Estimates for ideal, clean interfaces

{"compound": "P63/mmc GaSe(0001) on R3m KNO3(11-20)", "method": "estimated r2SCAN+rVV10", "work of separation [J/m²]": 0.19}
{"compound": "P-43m Cu3TaSe4(110) on Fd-3m ZnCr2O4(110)", "method": "estimated r2SCAN+rVV10", "work of separation [J/m²]": 1.31}
{"compound": "cubic niobium monoxide (100) covered by orthorhombic ruthenium diboride (001)", "method": "estimated r2SCAN+rVV10", "work of separation [J/m²]": 4.43}
{"compound": "monoclinic magnesium metagermanate (11-1) covered by gallium selenide (0001) [P-6m2]", "method": "estimated r2SCAN+rVV10", "work of separation [J/m²]": 0.37}
{"compound": "tetragonal magnesium fluoride (101) covered by hexagonal aluminum diboride (10-11)", "method": "estimated r2SCAN+rVV10", "remark": "this method failed a lab check: work of separation", "work of separation [J/m²]": 0.58}
{"compound": "cubic calcium selenide (100) covered by tetragonal Cu2CdGeTe4(001)", "method": "estimated r2SCAN+rVV10", "work of separation [J/m²]": 0.63}
{"compound": "cubic strontium oxide (100) covered by cubic copper(100)", "method": "estimated r2SCAN+rVV10", "remark": "this method failed a lab check: work of separation", "work of separation [J/m²]": 0.92}
{"compound": "trigonal SrZn2P2(0001) covered by orthorhombic YGe3(001)", "method": "estimated r2SCAN+rVV10", "remark": "this method failed a lab check: work of separation", "work of separation [J/m²]": 1.17}
{"compound": "cubic MgAu(100) covered by tetragonal V3B2(100)", "method": "estimated r2SCAN+rVV10", "work of separation [J/m²]": 3.08}
{"compound": "hexagonal niobium diboride (10-11) covered by orthorhombic FeAl3Si2(110)", "method": "estimated r2SCAN+rVV10", "work of separation [J/m²]": 2.72}
{"compound": "rhombohedral barium hexafluorosilicate (11-20) covered by cubic thorium(111)", "method": "estimated r2SCAN+rVV10", "remark": "this method failed a lab check: work of separation", "work of separation [J/m²]": 0.65}
{"compound": "cubic carbon(111) covered by tantalum nitride (10-10) [P-6m2]", "method": "estimated r2SCAN+rVV10", "remark": "this method failed a lab check: work of separation", "work of separation [J/m²]": 3.05}
{"compound": "cubic lithium bromide (100) covered by hexagonal molybdenum monocarbide (11-20)", "method": "estimated r2SCAN+rVV10", "remark": "this method failed a lab check: work of separation", "work of separation [J/m²]": 0.67}
{"compound": "monoclinic molybdenum dioxide (010) covered by tetragonal tantalum dioxide (100)", "method": "estimated r2SCAN+rVV10", "work of separation [J/m²]": 3.05}
{"compound": "zirconium(0001) on a niobium monoxide (110) substrate", "method": "estimated r2SCAN+rVV10", "remark": "this method has passed no lab check, and failed one on pairs that react", "work of separation [J/m²]": 3.75}
{"compound": "P63/mmc Ti(0001) on I-42d AgAlS2(110)", "method": "estimated r2SCAN+rVV10", "remark": "this method failed a lab check: work of separation", "work of separation [J/m²]": 2.69}